Surrogate-model predictions for real and hypothetical materials (not calculations).

ML-r2SCAN+rVV10 and r2SCAN run on Ca1 Cd2 S1 Se2 in Cmc2_1 finished: largest shear thickness coupling k2 = 9 %
ML-r2SCAN+U and HSE06 run on LuAl2S4 in Pm finished: largest shear thickness coupling k2 = 3 %
ML-DFT-r2SCAN run on Gd5 La3 O14 Zr1 in P321 finished: largest shear thickness coupling k2 = 0 %
ML-DFT-r2SCAN run on AgBS2 in I-42d finished: largest shear thickness coupling k2 = 5 %
ML-DFT-r2SCAN run on Ag2 Ge1 In2 Se8 Sn1 in I-4 finished: largest shear thickness coupling k2 = 2 %
ML-DFT-r2SCAN run on Bi1 O3 Sb1 in Pna2_1 finished: largest shear thickness coupling k2 = 23 %
ML-DFT-r2SCAN run on HfZrGe2O8 in I-4m2 finished: largest shear thickness coupling k2 = 0 %
ML-DFT-r2SCAN run on Al2 Lu1 N3 in Cm finished: largest shear thickness coupling k2 = 16 %
ML-r2SCAN and HSE06 run on CuMg2InSe4 in Pmn21 finished: largest shear thickness coupling k2 = 3 %
ML-DFT-r2SCAN run on Al5 La3 O14 Zr1 in P321 finished: largest shear thickness coupling k2 = 2 %
ML-DFT-r2SCAN run on Ag1 Mg1 O4 P1 in I-4 finished: largest shear thickness coupling k2 = 5 %
ML-DFT-r2SCAN run on Ge1 Mg2 Mo1 O7 in P2_1 finished: largest shear thickness coupling k2 = 6 %
ML-DFT-r2SCAN run on Ga1 Mg2 O6 V1 in R3 finished: largest shear thickness coupling k2 = 28 %
ML-r2SCAN+rVV10 and r2SCAN run on Br6 Hg4 O1 in P6_3mc finished: largest shear thickness coupling k2 = 2 %
ML-r2SCAN+rVV10 and r2SCAN run on Hf1 In3 Li3 Mg12 S8 Se12 in Cm finished: largest shear thickness coupling k2 = 4 %
ML-r2SCAN+rVV10 and r2SCAN run on Be1 Mg1 Se1 Te1 in R3m finished: largest shear thickness coupling k2 = 1 %
ML-DFT-r2SCAN run on ordered GaAs0.75P0.25 in I-42m finished: largest shear thickness coupling k2 = 1 %
ML-DFT-r2SCAN run on BaV3Cd2Ag3O12 in I-4 finished: largest shear thickness coupling k2 = 3 %
ML-r2SCAN+rVV10 and r2SCAN run on Ag6 Nb1 S8 Ta1 in P-4m2 finished: largest shear thickness coupling k2 = 1 %
ML-r2SCAN+U and HSE06 run on barium zinc fluoride in Cmc2_1 finished: largest shear thickness coupling k2 = 9 %
ML-DFT-r2SCAN run on AgAlSiS4 in I-4 finished: largest shear thickness coupling k2 = 3 %
ML-r2SCAN+rVV10 and r2SCAN run on potassium trisulfide in P6_1 finished: largest shear thickness coupling k2 = 1 %
ML-DFT-r2SCAN run on In1 O1 P1 Sr1 in P6_3mc finished: largest shear thickness coupling k2 = 6 %
ML-DFT-r2SCAN run on Al2 La1 N3 in Cm finished: largest shear thickness coupling k2 = 7 %